Crystal & Symmetry & Case & Theory & κ-weighted median phonon relaxation time [ps] \\
\hline
Cd₂BaSi₂O₇ & P-1 & temperature: 300 K & ML-r²SCAN & 8.3 \\
CsBPO4F & Cc & at 300 K & ML-r²SCAN & 1.63 \\
Gd2SiO4Se & Pbcm & at 300 K & ML-r²SCAN & 6.6 \\
BeZrN₂ (beryllium zirconium nitride) & C2/m & temperature: 300 K & ML-r²SCAN & 9.1 \\
Sb₂CdS₄ & C2/m & temperature: 300 K & ML-r²SCAN & 10.5 \\
TiAuIn intermetallic & F-43m & temperature: 300 K & ML-r²SCAN & 52 \\
V₂AgKTe₂O₁₂ & P-3 & temperature: 300 K & ML-r2SCAN+U & 2.35 \\
SrLa₈CoO₁₆ (strontium lanthanum cobalt oxide) & Cc & temperature: 300 K & ML-r²SCAN & 9.8 \\
CdMg₂Te₂S & Cmc2₁ & temperature: 300 K & ML-r²SCAN & 69 \\
BaMgMnS3 & Cmcm & at 300 K & ML-r2SCAN+rVV10 & 4.3 \\
AgZnYSr₂F₁₁ & I4/mmm & temperature: 300 K & ML-r2SCAN+U & 3.71 \\
NiSnO₃ (nickel tin oxide) & R3c & temperature: 300 K & ML-r2SCAN+U & 28.2 \\
Sm6TeS2O6 & P2/c & at 300 K & ML-r²SCAN & 11.4 \\
Zn₂BaSi₂O₇ & C2/c & temperature: 300 K & ML-r²SCAN & 8.4 \\
TiSr₃Si₃BO₁₆ & Amm2 & temperature: 300 K & ML-r2SCAN+U & 2.74 \\
PdFe₄V₄Mn₃O₂₄ & P3₁ & temperature: 300 K & ML-r2SCAN+U & 10.1 \\
AgZnInSe3 & Cm & at 300 K & ML-r2SCAN+rVV10 & 10.4 \\
Ra₃As₂O & Pbam & temperature: 300 K & ML-r2SCAN+rVV10 & 9.3 \\
HgMo₂P₄O₁₄ & C2/c & temperature: 300 K & ML-r2SCAN+U & 2.12 \\
Dy₃GaMo₄O₁₂ (dysprosium gallium molybdenum oxide) & Aea2 & temperature: 300 K & ML-r²SCAN & 14.5 \\
Ca2Ge & Pnma & at 300 K & ML-r²SCAN & 4.9 \\
DyBi2O4Cl & P4/mmm & at 300 K & ML-r²SCAN & 13.5 \\
Cu₂HfRuS₅ (copper hafnium ruthenium sulfide) & C2 & temperature: 300 K & ML-r2SCAN+rVV10 & 24.4 \\
TlGeTaS5 & P-1 & at 300 K & ML-r²SCAN & 3.52 \\